Output of a DFT surrogate (not first-principles results)

We ran ML-r2SCAN meta-GGA on Cl2MgAg3As4 in P-4m2, no. 115 and found that its wavelength (dip in reflectance) is 506 nm.
We ran ML-r2SCAN meta-GGA on Sr8Er7In28Si4Pd20 in P3m1, no. 156 and found that its wavelength (dip in reflectance) is 513 nm.
When Th3Si4 in Immm, no. 71 is calculated with ML-r2SCAN meta-GGA, the wavelength (dip in reflectance) is 455 nm.
We ran ML-r2SCAN meta-GGA on Ir4Cu6Zn5Hf3Ca2 in P4/mmm, no. 123 and found that its wavelength (dip in reflectance) is 481 nm.
When Ni6Ca2Si3 in P-62m, no. 189 is calculated with ML-r2SCAN meta-GGA, the wavelength (dip in reflectance) is 509 nm.
We ran ML-r2SCAN meta-GGA on Sn2Cu2Ni in I4/mmm, no. 139 and found that its wavelength (dip in reflectance) is 487 nm.
When GaNiIr2 in Fm-3m, no. 225 is calculated with ML-r2SCAN meta-GGA, the wavelength (dip in reflectance) is 546 nm.
We ran ML-r2SCAN meta-GGA on AlCoIrMn in I-4m2, no. 119 and found that its wavelength (dip in reflectance) is 576 nm.
We ran ML-r2SCAN meta-GGA on AlTi2 in I4/mmm, no. 139 and found that its wavelength (dip in reflectance) is 455 nm.
When Ga3FeSr2Ge4 in P-4m2, no. 115 is calculated with ML-r2SCAN meta-GGA, the wavelength (dip in reflectance) is 552 nm.
When In2La9Mg in P4/mmm, no. 123 is calculated with ML-r2SCAN meta-GGA, the wavelength (dip in reflectance) is 533 nm.
When AlSc2Si in P21/m, no. 11 is calculated with ML-r2SCAN meta-GGA, the wavelength (dip in reflectance) is 614 nm.
When InCe2Te4 in P2/m is calculated with ML-r2SCAN+rVV10, the wavelength (dip in reflectance) is 565 nm.
We ran ML-r2SCAN meta-GGA on Cr7Hf in P4/mmm, no. 123 and found that its wavelength (dip in reflectance) is 490 nm.
We ran ML-r2SCAN meta-GGA on ThCd2 in P6/mmm and found that its wavelength (dip in reflectance) is 563 nm.
We ran ML-r2SCAN meta-GGA on Ni6Cu5Mg in P-1, no. 2 and found that its wavelength (dip in reflectance) is 459 nm.